Machine-learning estimates for possibly hypothetical materials (not calculations).

At the ML-r²SCAN level, Pd₂RhMg₈ in C2/m shows an interband ε2 (0.5 eV) of 97.

According to ML-r²SCAN, Au₂CuCa in P4/mmm has an interband ε2 (0.5 eV) of 35.9.

According to ML-r²SCAN, W₃PtPd₅V in F4̄3m has an interband ε2 (0.5 eV) of 105.

According to ML-r²SCAN, SnCu₂ScN in Cmcm has an interband ε2 (0.5 eV) of 36.2.

At the ML-r²SCAN level, SrAl11RhAu in P3m1 shows an interband ε2 (0.5 eV) of 71.

At the ML-r²SCAN level, LaSr2Ni2 in I4/mmm shows an interband ε2 (0.5 eV) of 48.

According to ML-r²SCAN, PtPd₆Sn₃Mg₂ in Pmm2 has an interband ε2 (0.5 eV) of 79.

At the ML-r²SCAN level, CuIrHg₄ in P4/mmm shows an interband ε2 (0.5 eV) of 52.

According to ML-r²SCAN, Te2SnSi2 in Cmmm has an interband ε2 (0.5 eV) of 13.1.

According to ML-r²SCAN, AlTa₃Zr₃B₂₀ in P6/mmm has an interband ε2 (0.5 eV) of 70.

According to ML-r²SCAN, GaCd₄GeN in P2/c has an interband ε2 (0.5 eV) of 26.7.

According to ML-r²SCAN, La4Si6Ir2Au in P63mc has an interband ε2 (0.5 eV) of 46.

At the ML-r²SCAN level, RuCu₂H₂ in Immm shows an interband ε2 (0.5 eV) of 31.7.

At the ML-r²SCAN level, SnCoSc₂ in Fm3̄m shows an interband ε2 (0.5 eV) of 30.4.

At the ML-r2SCAN+rVV10 level, NiHgSe₂ in P3̄m1 shows an interband ε2 (0.5 eV) of 23.9.

At the ML-r²SCAN level, MgFeSn in I4mm shows an interband ε2 (0.5 eV) of 30.4.